Estimated by a model fitted to DFT

* 2H-WS$_2$ in P6$_3$/mmc, No. 194, As–O defect pair (As$_\text{W}$–O$_\text{S}$): ML-predicted HSE06 pair binding energy for E$_F$ at the CBM (> 0 is attractive) 0.13 eV
* 2H-AlN, As–Li defect pair (As$_\text{Al}$–Li$_\text{i}$): ML-predicted HSE06 pair binding energy for neutral defects (> 0 is attractive) 1.8 eV
* zinc blende BN, Hf–Sc defect pair (Hf$_\text{B}$–Sc$_\text{B}$): ML-estimated HSE06 pair binding energy for neutral defects (> 0 is attractive) 0.61 eV
* ZrO$_2$ in P2$_1$/c, No. 14, Mo$_\text{i}$ diffusion, monoclinic, +3 charge state: ML-r2SCAN migration barrier 2.49 eV
* InGaZnO4 in P2/m, As on Zn's site next to Be on Ga's site, an ordered alloy: estimated HSE06 pair binding energy for As$_\text{Zn}^{+2}$ + Be$_\text{Ga}^{-1}$ -> (As$_\text{Zn}$-Be$_\text{Ga}$)$^{+1}$ (> 0 is attractive) 0.88 eV
* cubic diamond (C), As–Li defect pair (As$_\text{C}$–Li$_\text{i}$): ML-predicted HSE06 (remark: shallow levels aren't counted) trap level E$_t$ − E$_v$ (+2/+1) 2.56 eV
* bixbyite In2O3 in Ia-3, La on In's site next to interstitial O: ML-HSE06 (remark: shallow levels aren't counted) trap level E$_t$ − E$_v$ (+2/+1) 0.67 eV
* monoclinic HfO$_2$ in P2$_1$/c, No. 14, Te–Y defect pair (Te$_\text{O}$–Y$_\text{Hf}$): ML-estimated HSE06 (remark: shallow levels aren't counted) trap level E$_t$ − E$_v$ (-1/-3) 5.61 eV